Estimates, from a fitted model

Columns: ML-estimated energy gap [eV]; ML-estimated melting point [K]; ML-estimated atomic volume [Å³]
H$_{6}$KN$_{3}$Zn: 3.6 597 10.89
BiMg$_{3}$N: 0.64 1486 17.04
Mg$_{3}$BeSe$_{4}$: 4.3 1557 23.3
Rb$_{2}$SiHg$_{2}$O$_{5}$: 3.2 985 18.07
Ga$_{2}$Ag$_{2}$SSe$_{3}$: 2.0 1116 23.5
GaAs0.9Bi0.1 (F-43m): 0.8 1231 23.4
Rb$_{0.75}$Cs$_{0.25}$AsSe$_{3}$: 1.8 676 31.3
LaO$_{4}$Sb: 4.0 1971 14.29
CuAl$_{0.39}$Ga$_{0.61}$Te$_{2}$: 1.5 1138 27.0
HgP4Se8: 2.0 738 25.5
Ga$_{1.1}$Sb$_{0.9}$Se$_{0.06}$: 0.69 934 27.7
K2Rb9ZrPb3Cl21: 3.9 844 33.2
Si3H8OB10: 4.5 613 11.94
Ba$_{5}$In$_{4}$Se$_{1.2}$Te$_{2.8}$S$_{7}$: 2.2 1310 30.6
KScMo$_{2}$O$_{6}$: 1.1 1653 12.01
Bi$_{0.46}$Sb$_{1.54}$Se$_{2.4}$S$_{0.6}$: 1.0 866 26.6